Neural-network predictions for materials that may not exist (not calculations)

Task: estimate the ML-r²SCAN result for TlZn2CoSnH10Ru in P212121.
Answer: conduction-band effective mass 1.36 mₑ

Q: What does ML-r²SCAN give for a (310)-oriented surface of Ag₂Br₂HgS in Cmc2₁, orthorhombic?
A: The valence band maximum below the vacuum level is 6.11 eV.

Q: What does ML-r²SCAN with HSE06 band edges give for a fluorine-for-oxygen substitution (F_O) in O₃RaSi in Pnma, orthorhombic (remark: further charges may be stable)?
A: The (+1/0) thermodynamic transition level above the valence band edge is 4.76 eV.

Q: What does an ML model of the study of adsorption in HSE06 (starting from r²SCAN+rVV10's structures) give for the (10-1) surface of Pd2Se9 in P-1?
A: The O adsorption energy (HSE06) is 2.14 eV.

Task: estimate the ML-r²SCAN result for the SiO₂–Ru₃Pt interface (remark: a learned potential made the glass; this method failed a lab check).
Answer: effective work function of the metal on the dielectric 4.64 eV

Task: estimate the ML-RPBE result for a (102)-oriented surface of CuNiZn₂ in P4/mmm, tetragonal.
Answer: H adsorption energy (RPBE) -0.27 eV

Q: What does ML-r²SCAN give for a neutral Zn vacancy in MgZnCdNiSn4As8 in P-1 (Zn-rich)?
A: The defect formation enthalpy ΔH_f is 2.10 eV.

Task: estimate the ML-r²SCAN+rVV10 result for Pm-3m Ca₃PN(100)/Pbam Bi₂Al₄O₉(100) (remark: this method failed a lab check).
Answer: work of interfacial separation 1.61 J m⁻²

Q: What does ML-r²SCAN give for BaLa2BeO5 in P21/c?
A: The E_form is -3.38 eV/atom.

Q: What does ML-r²SCAN+rVV10 give for a neutral vacancy on the sulfur sublattice (V_S) in Ag₂CdS₂Se₂Sn in Pc, monoclinic (S-rich)?
A: The defect formation enthalpy ΔH_f is 1.68 eV.

Q: What does ML-r²SCAN+rVV10 give for Fm-3m ThGe(100) on C2/m Al2O3(100) (remark: this method failed a lab check)?
A: The work of interfacial separation is 0.57 J m⁻².

Task: estimate the ML-r²SCAN+rVV10 with HSE06 band edges result for monolayer BiOI on CoSi2(111) (remark: this method failed a lab check).
Answer: n-type Schottky barrier height 0.06 eV

Q: What does ML-r²SCAN+U give for MnRhTeS6 in P-31c?
A: The G-modulus is 24.1 GPa.

Q: What does ML-r²SCAN give for amorphous B₀.₆₇Ta₀.₃₃O₁.₈₃ (remark: a learned potential made the glass)?
A: The static dielectric constant is 8.2.

Q: What does ML-r²SCAN+rVV10 give for a neutral vacancy on the magnesium sublattice (V_Mg) in ordered Mg₀.₅Cd₀.₅Te in R3m, rhombohedral (Mg-rich)?
A: The defect formation enthalpy ΔH_f is 4.21 eV.

Q: What does ML-HSE give for a (010)-oriented surface of BaInO₅Sb in C2/c, monoclinic (from the bulk band edges)?
A: The valence band maximum below the vacuum level is 7.21 eV.